Surrogate-model predictions

ML-predicted r2SCAN+rVV10 gives Fm-3m DyH2(110) grown on Pm-3m TbHg(110) an interface separation energy of 1.8 J m⁻².
ML-predicted r2SCAN+rVV10 predicts that F-43m GaAs(111)A on Fm-3m Cs2TeBr6(111) has an interface separation energy of 0.4 J m⁻².
ML-predicted r2SCAN+rVV10 gives I-42d ZnCN2(100) grown on C2/m Al2O3(100) an interface separation energy of 0.6 J m⁻².
ML-predicted r2SCAN+rVV10 gives P63/mmc NiSb(10-11) grown on Pnma CoB(210) an interface separation energy of 2.9 J m⁻².
ML-predicted r2SCAN+rVV10 gives Fd-3m ScNi2(111) on P-6m2 WC(10-10) an interface separation energy of 4.8 J m⁻².
ML-predicted r2SCAN+rVV10 gives Pm-3m Pd3Sn(110) grown on P4/mmm NbIr(101) an interface separation energy of 3.6 J m⁻².
ML-predicted r2SCAN+rVV10 predicts that Pmn21 WTe2(001) on Fm-3m TaN(100) has an interface separation energy of 1.1 J m⁻².
ML-predicted r2SCAN+rVV10 gives P4/nmm BaHCl(001) grown on P-3m1 SnS2(0001) an interface separation energy of 0.3 J m⁻².
ML-predicted r2SCAN+rVV10 predicts that I4/mmm ZrH2(101) grown on I4/mcm Ta2B(001) has an interface separation energy of 3.3 J m⁻².
ML-predicted r2SCAN+rVV10 gives R-3m KLaS2(10-14) grown on P42/mnm TiO2(110) an interface separation energy of 0.6 J m⁻².
ML-predicted r2SCAN+rVV10 predicts that Pm-3m HfIr3(111) on Pm-3m TmAu(111) has an interface separation energy of 3.5 J m⁻².
ML-predicted r2SCAN+rVV10 predicts that P6/mmm CoSn(10-10) grown on Cmcm InI(111) (remark: this method failed a lab check: work of separation) has an interface separation energy of 1.2 J m⁻².
ML-predicted r2SCAN+rVV10 gives Pm-3m ZrIr3(100) on I-4 Cu2ZnSnSe4(001) (remark: this method failed a lab check: work of separation) an interface separation energy of 3 J m⁻².
ML-predicted r2SCAN+rVV10 predicts that P4/mmm MnPt(001) grown on Pm-3m ZrRh3(100) has an interface separation energy of 5.5 J m⁻².
ML-predicted r2SCAN+rVV10 predicts that I4/mmm In(001) on R-3m NaYS2(0001) (remark: this method failed a lab check: work of separation) has an interface separation energy of 0.5 J m⁻².
ML-predicted r2SCAN+rVV10 predicts that P63/mmc Mo2GaC(10-12) grown on Im-3m Na(110) has an interface separation energy of 1.3 J m⁻².